* AlBi2SbO7 (Cm), (201) surface: ML-r2SCAN meta-GGA E_surf 0.85 J/m²